Properties predicted by machine learning for real and hypothetical materials (not first-principles results)

Calculations on triclinic Ni₈Cd₂V₂Th₂O₂₅ (P1, #1) with ML-r2SCAN+U (remark: without LO-TO splitting) yield a top zone-centre optical mode of 871 cm-1.

With ML-r2SCAN, we obtain for a Cd₃In gate on alumina, with 4.5 interfacial O atoms per nm² (remark: a learned potential made the glass) an unrelaxed work of separation of 2.6 J m-2.

Calculations on monoclinic tantalum triselenide (101̄) grown on hexagonal niobium nitride (101̄0) with ML-r2SCAN+rVV10 (remark: this method failed a lab check) yield a work of interfacial separation of 0.3 J m-2.

Calculations on arsenic on the antimony site (As_Sb) in cubic AuCa₂Sb (Fm3̄m, #225) (at the allowed chemical potentials that minimize its formation energy) with ML-r2SCAN+rVV10 with HSE06 band edges (remark: further charges may be stable) yield a midgap formation energy of 0.2 eV.

With ML-r2SCAN+D3, we obtain for non-crystalline germanium-silicon-antimony-tellurium (31 at.% Ge, 12 at.% Si, 13 at.% Sb and 44 at.% Te) (remark: a learned potential made the glass) an estimated E_g excluding tail states of 1.0 eV.

With ML-r2SCAN, we obtain for an Al₃Sn gate on zirconia (remark: a learned potential made the glass) an unrelaxed work of separation of 1.8 J m-2.

Calculations on the (110) surface of Sc3S4 (I-43d) with ML-r2SCAN+D4 yield a surface energy γ of 0.7 J m-2.

With ML-RPBE, we obtain for the (001) surface of In5V5Ga2 (C2/m) a RPBE adsorption energy of O of 0.0 eV.

With ML-r2SCAN+rVV10 with HSE06 band edges, we obtain for tetragonal magnesium fluoride (110) on top of trigonal BaMg₂As₂(0001), lattice match 2 a VBM of MgF₂ relative to BaMg₂As₂ of -6.7 eV.

With ML-r2SCAN, we obtain for trigonal MoHo₂Na₆F₁₀ (P3m1, #156) an E_form of -3.1 eV/atom.

Calculations on non-crystalline Ca₃₀Sr₂₀O₅₀ with ML-r2SCAN with HSE06's shift (remark: a learned potential made the glass; this method failed a lab check) yield an estimated Tauc band gap of 3.9 eV.

Calculations on the (101̄1) face of hexagonal InAu₂ (P6₃/mmc, #194) with ML-PBEsol yield a vacuum work function of 4.6 eV.